Estimates, from a fitted model

# ML-estimated α_L [10⁻⁶/K]; ML-estimated thermal conductivity [W/(m K)]; ML-estimated formation enthalpy [eV per atom]
Fe2P0.4875V0.1625O0.27 [P-31m]: 15 3.95 -0.50
Hg2SrSi2O7: 11 1.56 -2.31
CuGa5S8 [Fd-3m]: 10 2.93 -0.86
BaBe2Sb2: 13 3.88 -0.49
Ca4YB3O9.7Te0.3: 7.6 2.11 -3.23
Sr3Zn22: 21 27.4 -0.21
BiF13: 33 1.43 -0.75
ZrTlCN: 9 13.5 -0.58
ZnPdPt2O6: 7.0 8.7 -0.89
monoclinic Li3S4 [P21/c]: 27 1.89 -0.97
AlCuGe2: 15 35.3 -0.08
hexagonal Al4SiGe4 [P63mc]: 11 6.0 -0.07
Sr4ErB3O10: 10 1.56 -3.25
Ag2GaAlS4: 6.2 0.85 -0.78
TbZnSbO: 14 2.27 -1.83
Si2Rh: 9 42.1 -0.50
V2Hg3O8: 14 1.76 -1.55
cubic Cr0.3W0.7 [Im-3m]: 5.1 95 0.04
FeCoRhCr: 12 35.9 -0.09
Nb3SnO6: 8 4.37 -2.45
HfPd2C: 10 15.0 -0.66
FeSi2HO6: 7.8 5.8 -2.44
Na0.99Fe0.6Ni0.4O2: 11 5.4 -1.71
RbInAs2O7: 10 2.50 -1.73
Ba2YNbTe6: 15 0.498 -1.34